Estimated by a model fitted to DFT

Immm LiC (101)/P6₃/mmc AgAlO₂ (112̄0) was studied in surrogate r2SCAN+rVV10, where its work of separation equals 0.9 J/m².
Within surrogate r2SCAN+rVV10, P6₃/mmc NiAs (101̄1)/P2₁3 PtAl (111) is found to have a work of separation of 2.78 J/m².
Fm3̄m Pt (100)/Pnma LaLuO₃ (100) was studied in surrogate r2SCAN+rVV10 (remark: this method failed a lab check: work of separation), where its work of separation equals 1.91 J/m².
Within surrogate r2SCAN+rVV10, I4/mmm ZrAl3(101) on P4/mmm TiAlN2(001) [rock salt (100)] is found to have a work of separation of 2.15 J/m².
Fm3̄m ThSe (100)/P6₃/mmc Co (101̄0) was studied in surrogate r2SCAN+rVV10, where its work of separation equals 3.17 J/m².
Within surrogate r2SCAN+rVV10, Fd3̄m HfMo₂ (110)/I4/m Zr₅Te₄ (100) is found to have a work of separation of 2.07 J/m².
Pm3̄m SrHg (111)/Pnma SrZnO₂ (001) was studied in surrogate r2SCAN+rVV10 (remark: this method failed a lab check: work of separation), where its work of separation equals 1.31 J/m².
Within surrogate r2SCAN+rVV10, Pnma ZrGe (010)/Cm B₄C (010) (remark: this method failed a lab check: work of separation) is found to have a work of separation of 3.26 J/m².
Within surrogate r2SCAN+rVV10, the Cu (001)/lithium metasilicate-structured Li₂SiO₃ (100) interface (remark: this method failed a lab check: a work of adhesion's change between two substrates) is found to have a work of separation of 0.52 J/m².
Within surrogate r2SCAN+rVV10, P6₂22 NbSi₂ (0001)/Fm3̄m SrS (100) (remark: this method failed a lab check: work of separation) is found to have a work of separation of 1.14 J/m².
Within surrogate r2SCAN+rVV10, P6₃/mmc LiNbO₂ (0001)/I4₁/amd BaCu₂O₂ (100) is found to have a work of separation of 1.36 J/m².
Within surrogate r2SCAN+rVV10, I4/mcm Nb₅Si₃ (101)/Cmcm MgTi₂O₅ (001) (remark: this method failed a lab check: work of separation) is found to have a work of separation of 2.26 J/m².
Within surrogate r2SCAN+rVV10, Im3̄m Li (100)/R3̄m PtCoO₂ (0001) is found to have a work of separation of 4.79 J/m².
Within surrogate r2SCAN+rVV10, Pm3̄m RuAl (110)/Cmcm TlI (001) (remark: this method failed a lab check: work of separation) is found to have a work of separation of 1.12 J/m².
the Au (111)/WC-ended ζ-Fe2N-structured W₂C (110) interface was studied in surrogate r2SCAN+rVV10 (remark: this method has passed no lab check, and failed one on pairs that react), where its work of separation equals 2.79 J/m².
Pm3̄m LaSn₃ (100)/P6̄m2 NbN (101̄0) was studied in surrogate r2SCAN+rVV10, where its work of separation equals 1.89 J/m².
Within surrogate r2SCAN+rVV10, I4/mmm Pa (101)/P6₃/mmc Tb (0001) is found to have a work of separation of 3.02 J/m².
Within surrogate r2SCAN+rVV10, P6/mmm SrAg5(0001) on Fm-3m ZrC(100) is found to have a work of separation of 1.51 J/m².
Fd3̄m LaRu₂ (111)/C2/m NbTe₂ (201̄) was studied in surrogate r2SCAN+rVV10, where its work of separation equals 1.78 J/m².
Within surrogate r2SCAN+rVV10, P6₃/mmc Sr (101̄0)/P6₃/mmc Pr (0001) is found to have a work of separation of 1.1 J/m².
Within surrogate r2SCAN+rVV10, Pm3̄m LaMg (110)/Fd3̄m Y₂Ti₂O₇ (110) (remark: this method failed a lab check: work of separation) is found to have a work of separation of 1.48 J/m².
Pm3̄m Rb₃AuO (110)/Fm3̄m Rb₂PtCl₆ (110) was studied in surrogate r2SCAN+rVV10, where its work of separation equals 0.46 J/m².
Within surrogate r2SCAN+rVV10, Fd3̄m LuIr₂ (100)/Fd3̄m Y₂Ti₂O₇ (100) (remark: this method failed a lab check: work of separation) is found to have a work of separation of 2.59 J/m².
Cmcm ScSi (010)/I4/m Ti₅Te₄ (110) was studied in surrogate r2SCAN+rVV10, where its work of separation equals 1.3 J/m².